Surrogate-model predictions for real and hypothetical materials (not calculations).

Ag₄PdMgSr₆ (Amm2, no. 38) by ML-DFT-r2SCAN -> modulus of elasticity in shear 12.9 GPa
AgAsSe (Pnma) by ML-DFT-r2SCAN -> modulus of elasticity in shear 11.6 GPa
Ba2GaAg2Te3S (C2/m) by ML-DFT-r2SCAN -> modulus of elasticity in shear 18.2 GPa
AuCu₂Ca₄Sb₈ (I4, no. 79) by ML-r2SCAN+rVV10 -> modulus of elasticity in shear 21.3 GPa